# A fitted model's guesses for known or invented materials (not first-principles results)

compound	symmetry	functional	modulus of elasticity in shear [GPa]
SrHfN2	R-3m	ML-DFT (r2SCAN)	127
Hf2Ti2Mn4V6Rh	No. 225	ML-r2SCAN+rVV10	73
SiBi2AsS2O2	No. 75	ML-DFT (r2SCAN)	19
VTa5Mo2	I4/mmm	ML-DFT (r2SCAN)	64
Y3Hf4Zn3SbRh	No. 62	ML-DFT (r2SCAN)	47
LiP2O5	Cmc21	ML-r2SCAN+U	27
Cu-Zr-Pd compound CuZrPd6	No. 123	ML-DFT (r2SCAN)	56
Ca-Pt-Ti compound Ca2Pt2Ti	No. 15	ML-DFT (r2SCAN)	33
Rb13Al3Ag2Ge10P8	No. 187	ML-r2SCAN+rVV10	18
barium rhodium antimonide (Ba2Rh2Sb)	No. 15	ML-r2SCAN+rVV10	22
Sc-Zr-Al compound Sc3ZrAl4	No. 51	ML-DFT (r2SCAN)	52
Y3Sb8As4N12O3	No. 82	ML-r2SCAN+rVV10	28
Ca-Au-Ga compound Ca3Au4Ga7	No. 12	ML-DFT (r2SCAN)	31
magnesium osmium hydride (Mg2OsH6)	No. 225	ML-DFT (r2SCAN)	54
Dy2GeSe	C2/m	ML-DFT-PBEsol	49
potassium uranium vanadium oxide (K6U5V2O23)	No. 194	ML-DFT (r2SCAN)	30
SmCu2Ga3	P6/mmm	ML-DFT (r2SCAN)	59
Zn-Ag compound Zn5Ag	No. 10	ML-DFT (r2SCAN)	35
HfS2I9F21	No. 2	ML-r2SCAN+rVV10	7
BiRuS	P21/c	ML-r2SCAN+rVV10	82
indium iron antimonide (InFeSb2)	No. 164	ML-DFT (r2SCAN)	24
S7H6ClN5Zn	No. 9	ML-r2SCAN+rVV10	7
lithium yttrium sulfide (LiYS2)	No. 227	ML-DFT (r2SCAN)	34
Na5Al10Nb3V2N20	No. 4	ML-DFT (r2SCAN)	73